Q: What does ML-DFT-r2SCAN give for the (0 0 1) MoPd<sub>3</sub> surface (#139)?
A: The γ<sub>surf</sub> is 2.13 J/m2.

Q: What does ML-DFT-r2SCAN give for the (01-11) RuZnO<sub>2</sub> surface (#164)?
A: The γ<sub>surf</sub> is 1.03 J/m2.

Q: What does ML-DFT-r2SCAN give for the (11-21) surface of Ce3N (P6322)?
A: The γ<sub>surf</sub> is 0.93 J/m2.

Q: What does ML-r2SCAN+rVV10 give for the (10-11) CdSbAsSI surface (#146)?
A: The γ<sub>surf</sub> is 0.35 J/m2.